compound & symmetry & case & functional & remark & result \\
\hline
orthorhombic CsAlP & Immm & - & ML-HSEsol & - & estimated band gap E$_{g}$ 0.2 eV \\
a-GaO$_{0.91}$N$_{0.39}$/Ge & - & - & ML-r2SCAN with hybrid band edges & a learned potential made the glass; this method failed a lab check & conduction band offset (Ga$_{1}$O$_{0.91}$N$_{0.39}$ relative to Ge) 0.2 eV \\
a-Hf$_{0.7}$Ga$_{0.3}$O$_{1.85}$/InP & - & - & ML-r2SCAN with hybrid band edges & a learned potential made the glass; this method failed a lab check & conduction band offset (Hf$_{0.7}$Ga$_{0.3}$O$_{1.85}$ relative to InP) 2.3 eV \\
glassy Si$_{19}$Te$_{81}$ (at.%) & - & - & an ML model of a learned potential & - & ρ 4.9 g/cc \\
monoclinic ScIn$_{2}$Sb$_{3}$Se$_{2}$S & C2 & temperature: 300 & ML-r2SCAN+rVV10 & - & average LTC at 300 K excluding isotope scattering, from r2SCAN Boltzmann transport calculations 1.7 W/m-K \\
monoclinic KGe$_{8}$H & P2$_{1}$/m & - & ML-HSE06 & - & estimated band gap E$_{g}$ 0.8 eV \\
BaAgP(10-10)/CdZnTe$_{2}$(112) [zincblende (110)] interface & - & - & ML-r2SCAN+rVV10 & this method failed a lab check & work per unit area to separate the interface into two free surfaces 0.6 J/m2 \\
hexagonal ZrAsH (10-10) & P-6m2 & - & ML-r2SCAN+rVV10 & - & surface energy 1.9 J/m2 \\
monoclinic Ni$_{2}$VSe$_{4}$ & C2/m & - & ML-PBEsol & - & room-temperature resistivity 87 micro-ohm cm \\
trigonal BaTi$_{2}$Ni$_{2}$Ir$_{2}$PdRu$_{2}$ & P3m1 & - & ML-r²SCAN & - & E$_{f}$ -0.4 eV/atom \\
Cs5CeMnHgS7 & P21 & - & ML-r2SCAN+rVV10 & - & effective hole mass 10 m_0 \\
rhombohedral Mg$_{8}$Si$_{7}$GeAs$_{16}$ & R3 & - & ML-r²SCAN & - & B$_{0}$ 63 GPa \\
trigonal AuMn$_{3}$F$_{6}$ & P-3m1 & - & ML-r²SCAN & - & effective hole mass 2.8 m_0 \\
monoclinic Zr$_{5}$MoBi$_{6}$ & C2/m & - & ML-r²SCAN & - & estimated band gap E$_{g}$ 0.0 eV \\
orthorhombic Pd$_{3}$InAs$_{3}$ & Pmn2$_{1}$ & - & ML-r²SCAN & - & E$_{f}$ -0.4 eV/atom \\
glassy Ge$_{11}$Sb$_{48}$Se$_{16}$S$_{25}$ (at.%) & - & - & ML-r2SCAN with HSE06's shift & a learned potential made the glass; this method failed a lab check & estimated Tauc gap energy E$_{T}$ 0.6 eV \\